Rough figures, taken from calculations and perturbed at random

- zinc-blende GaAs, complex of substitutional tin on the gallium sublattice and the arsenic vacancy: approximate HSE06 (remark: Sn_Ga–v_As can rearrange into a lower defect) charge transition level (+2/0) below the conduction band minimum 0.5 eV
- zinc-blende BN, nearest-neighbor pair of an extra, interstitial H atom and S on the N site: approximate HSE06 (remark: S_N–H_i(+2) is lower with its parts further apart) location of ε(+2/0) above the valence band edge 2.5 eV
- monoclinic ZrO2, Ga_Zr-Si_Zr complex: approximate HSE06 (remark: some electrons of Ga_Zr–Si_Zr(-3) may be the host's own; the host may rearrange around Ga_Zr–Si_Zr(-3)) (-1/-3) level measured from the valence band maximum 5.46 eV
- bixbyite Y2O3, interstitially diffusing Pt with charge +2: approximate r2SCAN activation energy for migration (in all three dimensions) 1.43 eV
- Y3Al5O12 (Ia-3d), Co on interstitial sites in the +3 charge state, garnet, unpaired electrons: 4: approximate r2SCAN rate-limiting migration barrier (in all three dimensions) 1.14 eV
- alpha-quartz GeO2 (P3121), F_O-V_O pair: approximate HSE06 binding energy when E_F lies at mid-gap 0.12 eV
- monoclinic HfO2, substitutional Sn on the Hf site paired with Ba at a site normally held by Hf at nearest-neighbour distance: approximate HSE06 (remark: some electrons of Ba_Hf–Sn_Hf(-4) may be the host's own; the host may rearrange around Ba_Hf–Sn_Hf(-4)) charge transition level (-2/-4) below the conduction band minimum 1.11 eV
- C (Fd-3m), boron migration by the interstitial mechanism, diamond-cubic, charge -1, unpaired electrons: 2: approximate HSE06 hopping barrier for long-range diffusion (in all three dimensions) 4.25 eV
- ZB InP, nearest-neighbour pair of the V_In defect and P substituting for In: approximate HSE06 (remark: P_In–v_In can rearrange into a lower defect) position of the 0/-1 level above the VBM 0.7 eV
- β-Ga2O3, nearest-neighbor pair of a vacant O site and a Ca_Ga substitution: approximate HSE06 pair binding energy at total charge +3 0.42 eV
- wurtzite AlN, Y at a site normally held by Al immediately neighbouring one Ge atom in place of a host Al atom: approximate HSE06 (remark: the host may rearrange around Ge_Al–Y_Al(-1)) +1/-1 level below the conduction band minimum 0.52 eV
- TaC, Ru_Ta–V_Ta complex, rock-salt: approximate r2SCAN (remark: The lowest form has the vacancy as far from the guest as the definition allows, so they may repel, and be kept together only by the definition) diffusion barrier (in all three dimensions) 4.11 eV
- silicon, complex of the Zn_Si substitutional defect and one Cr atom in an interstitial position at nearest-neighbour separation: approximate HSE06 binding energy associated with Zn_Si(-1) + Cr_i(+1) → Zn_Si–Cr_i(0) 1.22 eV
- zinc-blende GaP, nearest-neighbour configuration of one H atom in an interstitial position and a single N atom replacing P: approximate HSE06 binding energy of the 0 complex 1.57 eV
- wurtzite GaN, As_N-B_Ga complex: approximate HSE06 neutral-state association energy 0.96 eV
- InGaZnO4 (P2/m), F_O-F_i pair, an ordered alloy: approximate HSE06 (remark: F_i(+1) can rearrange into a lower defect; F_i can rearrange into a lower defect) pair binding energy (F_O(+1) + F_i(+1) → F_O–F_i(+2)) 0.43 eV